Machine-learning estimates, not calculations

A nearest-neighbor pair of a N interstitial and a C interstitial in rutile (TiO2) was studied in ML-estimated HSE06 (remark: shallow levels aren't counted), where its location of ε(+3/+1) above the valence band edge equals 2.13 eV.
The 1NN complex of Se at a site normally held by N with an interstitial Li atom in β-Si3N4 was studied in estimated HSE06, where its reaction energy gain for Se_N(-1) + Li_i(-1) → Se_N–Li_i(-2) equals 0.3 eV.
Within ML-estimated HSE06, Ru replacing a Si atom next to interstitial Si in diamond cubic Si (remark: shallow levels aren't counted) is found to have a ε(+2/+1) measured down from the conduction band edge of 1.09 eV.
A nearest-neighbor pair of an O atom at an interstitial site and interstitial F in wurtzite GaN was studied in estimated HSE06 (remark: shallow levels aren't counted), where its thermodynamic charge transition level (0/-1) from the valence band equals 1.08 eV.
Within ML-predicted r2SCAN, the W interstitial in charge state +3 in Al2O3 [C2/m] (θ-phase) is found to have a migration barrier of 1.78 eV.
Within estimated r2SCAN, Si-site Ca with an adjacent Si vacancy in charge state 0 in SiC (4H) is found to have a migration barrier of 5.02 eV.
Interstitially diffusing Lu [+3] in ZnO [P63mc] (wurtzite) was studied in ML-predicted r2SCAN, where its rate-limiting migration barrier equals 1.17 eV.
A complex of a silicon atom occupying an aluminum site and a beryllium atom at an interstitial site in wurtzite AlN [P63mc] was studied in ML-HSE06, where its neutral binding energy equals 0.64 eV.
Hf_i^+3 in GaP [F-43m] (zinc-blende) was studied in surrogate r2SCAN, where its rate-limiting migration barrier equals 1.86 eV.
The Cl_Ge-O_i pair in diamond-cubic Ge was studied in ML-estimated HSE06, where its pair binding energy (Cl_Ge(+3) + O_i(0) → Cl_Ge–O_i(+3)) equals 0.52 eV.
Within surrogate HSE06, C on La's site next to interstitial O in hexagonal La2O3 [P-3m1] (remark: shallow levels aren't counted) is found to have an energy of the +1/-1 transition above the valence band top of 1.68 eV.
One Zr atom in place of a host Sn atom and substitutional Ge on the Sn site on neighbouring sites in alpha-SnO was studied in ML-HSE06, where its binding energy of the neutral pair equals 0.03 eV.